## F2NbO4V [P2_1]
ML-HSE06 results
estimated bandgap: 3.3 eV

## Bi3Co2Ga2S14Sm3 [I-42m]
ML-HSE06 results
remark: 4f levels left out
estimated bandgap: 2.4 eV

## Cu2MgSiTe4 [I-42m]
ML-HSE06 results
estimated bandgap: 1.6 eV

## BaGd2O14PaV3 [P1]
ML-HSE06 results
estimated bandgap: 4.6 eV